# Properties predicted by machine learning for possibly hypothetical materials (not calculations)

Calculations on Fdd2 Ba3P4(110) grown on R-3m RbLaSe2(10-11) with ML-r2SCAN+rVV10 with HSE06 band edges yield a valence band step from RbLaSe2 to Ba3P4 of 1.48 eV.
With ML-hybrid DFT (HSE06), we obtain for ZrGaGeF9 (Fdd2) an estimated bandgap of 6.05 eV.
With ML-r2SCAN+rVV10, we obtain for Ta3Ni3AgTe4Ru (P-4m2) a shear modulus of 39.8 GPa.
Calculations on a (101)-oriented surface of Ba2Mg2GeSi (P4mm) with an ML model of the study of adsorption in HSE06+D4 (starting from r2SCAN's structures) yield a ΔE_O* (HSE06+D4) of -1.55 eV.
With ML-r2SCAN+rVV10, we obtain for CaMgZnAs2 (I-43d) a shear modulus of 34.8 GPa.
Calculations on CaMn4Ga2SBr14 (Imm2) with ML-hybrid DFT (HSE06) yield an estimated bandgap of 3.01 eV.
With ML-DFT (r2SCAN), we obtain for a dilute Cu solute in Tc (Im-3m) a solution energy E_sol (elemental solute reference) of 0.48 eV.
With ML-r2SCAN+rVV10, we obtain for amorphous Si35Sn29Na24Cu12 oxide (remark: a learned potential made the glass) an E of 71 GPa.
Calculations on amorphous Fe51Y49 oxide with ML-r2SCAN+rVV10 (remark: a learned potential made the glass) yield an E of 106 GPa.
With ML-DFT (r2SCAN), we obtain for YNi3 on SiGe(001) an interfacial energy of -0.44 J/m2.
Calculations on the (001) surface of PmScSiO5 (P21/c) (from the bulk band edges) with ML-hybrid DFT (HSE06) (remark: 4f levels left out) yield an ionization energy of 7.08 eV.
Calculations on Pb(111) on top of Li3PO4(110) with ML-r2SCAN+rVV10 (remark: this method failed a lab check) yield a work of separation (WoS) of 0.28 J/m2.